ML-r²SCAN+rVV10 with HSE06 band edges gives Cmce Ba₂PdF₆(100) on a Fm3̄m BaO(100) substrate an Ev(Ba₂PdF₆) - Ev(BaO) of -2.08 eV.
ML-HSE06 hybrid DFT gives Sn replacing Er in double perovskite Cs2NaErCl6 (remark: further charges may be stable; 4f levels left out) an E(+/0) - E_VBM of 3.41 eV.
ML-r²SCAN+rVV10 predicts that a pair of Bi_Si and Si_Bi antisite defects in BiSi₃Te₄ [Cmmm, #65] (charge: 0) has a site-exchange energy for two neighboring atoms of -0.20 eV.
ML-r²SCAN+rVV10 predicts that amorphous Hf85Cu15 oxide (remark: a learned potential made the glass) has a density of 9.23 g/cc.
ML-r²SCAN, quasi-harmonic to first order predicts that HgBe₂Te₃ [Fdd2, #43] has an average linear CTE at 300 K (r2SCAN) of 9.3 ×10⁻⁶ K⁻¹.
ML-r²SCAN+rVV10 gives Fr₅RbH₆ [C2/m, #12] a mh* of 0.73 m_e.
ML-PBEsol + SOC predicts that Sr₃AgN [Pm3̄m, #221] has an electrical resistivity at 300 K of 46.1 μΩ·cm.
ML-r²SCAN+U gives LiReO₄ [I4₁/acd, #142] a K0 of 30.2 GPa.
an ML model of the study of a defect (r²SCAN+rVV10, against HSE06's band edges) predicts that the N_S defect in Ba₃SiS₅ [Pnma, #62] (remark: further charges may be stable) has a ΔHf of the defect at EF = E_VBM + Eg/2 in its most favorable growth limit of 1.98 eV.
ML-r²SCAN with HSE06 band edges predicts that InGaAs₂(001) with a MgCu₂ overlayer (remark: this method failed a lab check) has an n-type Schottky barrier of -0.22 eV.
ML-r²SCAN+rVV10 predicts that Rb₂LiPS₃O [P1̄, #2] has a mh* of 3.7 m_e.
ML-r²SCAN+rVV10 gives amorphous Hf60C40 oxide (remark: a learned potential made the glass) a density of 7.00 g/cc.